# Surrogate-model predictions for real and hypothetical materials (not first-principles results)

crystal & space group & case & method & migration barrier [eV] \\
\hline
MnO (manganese(II) oxide) & P4/nmm, No. 129 & oxygen diffusion via vacancies, path: the easiest & ML-r2SCAN+rVV10 on a learned potential's paths & 1.02 \\
ZrGe2 & P6/mmm & Ge migration by the interstitial mechanism, path: the easiest & ML-r2SCAN on a learned potential's paths & 0.21 \\